Neural-network predictions for materials that may not exist (not first-principles results):

VO(OF)2 (C2/c) by ML-r2SCAN+U+rVV10 → hole effective mass m_h* 10.2 m0
Al2TlIn26SbP28 (C2) by ML-r2SCAN+rVV10 → hole effective mass m_h* 0.68 m0
LaCuS2 (P21/c) by ML-r2SCAN+rVV10 → hole effective mass m_h* 0.83 m0
C13H9Bi5O2 (P-1) by ML-r2SCAN+rVV10 → hole effective mass m_h* 1.24 m0
Ca4SiTe2 (Cc), carriers: holes by ML-HSE06 with spin-orbit coupling where it matters, averaged at 300 K, over all directions → direction-averaged hole mass from HSE06 0.74 m0
Sr3Y2UP6 (C2/m) by ML-r2SCAN+rVV10 → hole effective mass m_h* 1.19 m0
InBi2TaO7 (Imma) by ML-r2SCAN → hole effective mass m_h* 2.62 m0
In2ZrI6 (R-3) by ML-r2SCAN+rVV10 → hole effective mass m_h* 0.80 m0
AuInSe2 (R-3m) by ML-r2SCAN → hole effective mass m_h* 0.58 m0
Mg2CoCr3S8 (P21/c) by ML-r2SCAN → hole effective mass m_h* 3.21 m0
Tl(BF4)F (P-1) by ML-r2SCAN → hole effective mass m_h* 4.5 m0
Cs6Tl6Pb3I10Br8 (P63) by ML-r2SCAN+rVV10 → hole effective mass m_h* 1.06 m0
Am2MoO6 (P2/c) by ML-r2SCAN → hole effective mass m_h* 8.7 m0
NpHCl6 (C2/m) by ML-r2SCAN+rVV10 → hole effective mass m_h* 6.7 m0
Hf2TiGeO8 (I4/mcm) by an ML model of a calculation of effective masses (r2SCAN on HSE06's structure, without spin-orbit coupling) → average hole effective mass 2.47 m0
S14H12INO2 (Pc) by ML-r2SCAN+rVV10 → hole effective mass m_h* 8.3 m0
BeZrN2 (R-3m) by ML-r2SCAN → hole effective mass m_h* 0.68 m0
Dy2W4SO14 (P21/c) by ML-r2SCAN → hole effective mass m_h* 6.4 m0
SrZnIn4S8 (R3m) by ML-r2SCAN → hole effective mass m_h* 1.90 m0
LiV4OF11 (P1) by ML-r2SCAN+U → hole effective mass m_h* 14.8 m0
CrSbF6 (P-31c) by ML-r2SCAN → hole effective mass m_h* 3.4 m0
cesium metatitanate (Cmcm) by ML-r2SCAN → hole effective mass m_h* 3.6 m0
ordered Fr2NaAuBr4.5Cl1.5 (P21) by ML-r2SCAN+rVV10 → hole effective mass m_h* 4.1 m0
ordered Cs3.5Rb0.5HAuF2 (P21/c) by ML-r2SCAN+rVV10 → hole effective mass m_h* 2.33 m0
Y7InGaAg37Te32 (P2/c) by ML-r2SCAN+rVV10 → hole effective mass m_h* 0.56 m0
KSmSb2Se6 (P21) by ML-r2SCAN → hole effective mass m_h* 0.99 m0
TiFe2Ge3SO13 (P21/c) by ML-r2SCAN+U → hole effective mass m_h* 11.0 m0
RbFCl3 (C2/m) by ML-r2SCAN+rVV10 → hole effective mass m_h* 3.3 m0
ordered Cs2K0.75Na0.25As (C2) by ML-r2SCAN+rVV10 → hole effective mass m_h* 3.04 m0
GeH4C7Se3O3 (P-1) by ML-r2SCAN+rVV10 → hole effective mass m_h* 2.35 m0
CoIn2Se4 (I-42m) by ML-r2SCAN+rVV10 → hole effective mass m_h* 1.50 m0
Na6VBr6At2 (Fm-3m) by ML-r2SCAN+U+rVV10 → hole effective mass m_h* 11.0 m0